Neural-network predictions for known or invented materials (not calculations):

According to ML-r²SCAN, quasi-harmonic to first order, hexagonal HfV$_3$Mn$_8$ in #191 has a mean linear thermal expansion at 300 K by r2SCAN of 11.7 10⁻⁶/K.
According to ML-DFT (r2SCAN), orthorhombic Ti$_3$Mn$_2$Ge$_{10}$ in #64 has a mean linear thermal expansion at 300 K of 13.7 ppm/K.
At the ML-r²SCAN, quasi-harmonic to first order level, Ba7Ga10 in R-3m shows a mean linear thermal expansion at 300 K by r2SCAN of 18.4 10⁻⁶/K.
At the ML-r²SCAN, quasi-harmonic to first order level, orthorhombic RbCdGaF$_6$ in #74 shows a mean linear thermal expansion at 300 K by r2SCAN of 14.6 10⁻⁶/K.
At the ML-DFT (r2SCAN) level, monoclinic SrP$_2$O$_6$ in #15 shows a mean linear thermal expansion at 300 K of 10.5 ppm/K.
At the ML-r²SCAN, quasi-harmonic to first order level, tetragonal HfMn in #129 shows a mean linear thermal expansion at 300 K by r2SCAN of 10.0 10⁻⁶/K.
According to ML-DFT (r2SCAN), orthorhombic Ca$_2$TiO$_4$ in #26 has a mean linear thermal expansion at 300 K of 10.9 ppm/K.
At the ML-r²SCAN, quasi-harmonic to first order level, Cu2ReSi2W in P4/mmm shows a mean linear thermal expansion at 300 K by r2SCAN of 8.3 10⁻⁶/K.
At the ML-DFT (r2SCAN) level, trigonal Y$_9$Zr$_3$N$_2$ in #164 shows a mean linear thermal expansion at 300 K of 8.8 ppm/K.
At the ML-r²SCAN, quasi-harmonic to first order level, orthorhombic Li$_4$ZrSc$_3$Pt$_4$ in #63 shows a mean linear thermal expansion at 300 K by r2SCAN of 13.6 10⁻⁶/K.
At the ML-r²SCAN, quasi-harmonic to first order level, orthorhombic Ge$_2$BAu$_{16}$ in #47 shows a mean linear thermal expansion at 300 K by r2SCAN of 18.4 10⁻⁶/K.
According to ML-DFT (r2SCAN), ZrPdO in Imm2 has a mean linear thermal expansion at 300 K of 9.2 ppm/K.
At the ML-r²SCAN, quasi-harmonic to first order level, cubic LiMgNiIn in #216 shows a mean linear thermal expansion at 300 K by r2SCAN of 20.4 10⁻⁶/K.
At the ML-DFT (r2SCAN) level, orthorhombic Bi$_2$GeO$_5$ in #36 shows a mean linear thermal expansion at 300 K of 9.5 ppm/K.
At the ML-r²SCAN, quasi-harmonic to first order level, Sr3Bi2RhSe2 in P-1 shows a mean linear thermal expansion at 300 K by r2SCAN of 14.7 10⁻⁶/K.
At the ML-r²SCAN, quasi-harmonic to first order level, Ta2Fe3Co in P4332 shows a mean linear thermal expansion at 300 K by r2SCAN of 7.5 10⁻⁶/K.
According to ML-DFT (r2SCAN), YSc2BiO6 in Pnma has a mean linear thermal expansion at 300 K of 7.7 ppm/K.
According to ML-r²SCAN, quasi-harmonic to first order, cubic Sc$_3$GaN in #221 has a mean linear thermal expansion at 300 K by r2SCAN of 8.5 10⁻⁶/K.
According to ML-DFT (r2SCAN), tetragonal YNbGe in #129 has a mean linear thermal expansion at 300 K of 8.5 ppm/K.
According to ML-r²SCAN+rVV10, tetragonal Ca$_2$Sb in #139 has a mean linear thermal expansion at 300 K of 16.7 ppm/K.
According to ML-r²SCAN, quasi-harmonic to first order, cubic Ca$_9$Lu$_4$Mg$_6$Sc$_6$O$_{30}$ in #198 has a mean linear thermal expansion at 300 K by r2SCAN of 8.9 10⁻⁶/K.
According to ML-DFT (r2SCAN), orthorhombic WNi$_3$ in #59 has a mean linear thermal expansion at 300 K of 8.4 ppm/K.
At the ML-r²SCAN+rVV10 level, orthorhombic YVS$_3$ in #62 shows a mean linear thermal expansion at 300 K of 10.7 ppm/K.
At the ML-DFT (r2SCAN) level, trigonal Cu$_3$GeO$_4$ in #162 shows a mean linear thermal expansion at 300 K of 8.2 ppm/K.